A machine-learned model estimated all of the following values to approximate the stated functional; they are not calculations or measurements. Some random noise has been added.

Within the ML-predicted hybrid DFT (HSE06) approximation, the pair binding energy (neutral defects, positive = bound) for the hydrogen-antimony pair (H<sub>Se</sub>–Sb<sub>Se</sub>) in zinc-blende ZnSe takes the value 1.4 eV.
In ML-predicted DFT (r2SCAN), the segregation energy per dopant atom associated with one Hf atom in an interstitial position at the interface of Ru (hcp) on Ge(001) (remark: an idealized interface) is -3.33 eV.
ML-predicted r²SCAN+rVV10 predicts the relaxed adhesion energy (work per area to split the interface, minimized over which surface keeps the impurity) for an overlayer of Ir(001) on lithium niobate-type LiTaO3(10-10) with 11.4 atoms of B per square nanometre at the buried interface (remark: this method failed a lab check: a work of adhesion's change between two substrates) to be 2.2 J/m².
For Ru(0001)/fluorite-type SrF2(110) with 4.3 atoms/nm² of N between film and substrate (remark: this method failed a lab check: a work of adhesion's change between two substrates), ML-predicted r²SCAN+rVV10 gives the relaxed separation energy per unit area as 0.29 J/m².
ML-predicted DFT (r2SCAN) | Sn at a site normally held by Si at the interface between BaSi and Si(001) (remark: an idealized interface) | interface segregation energy | -1.2 eV
When an interstitial Zn atom sitting between the VGe2 (CrSi2 type) film and the Si(111) surface (remark: an idealized interface) is treated with ML-predicted DFT (r2SCAN), the dopant segregation energy is -2.3 eV.
Within ML-predicted hybrid DFT (HSE06), the binding energy of the added interstitial for the defect in diamond-cubic Ge made by adding an interstitial Li atom to a vacancy with one Se on neighbouring lattice sites (remark: all defects neutral) comes to 1.39 eV.
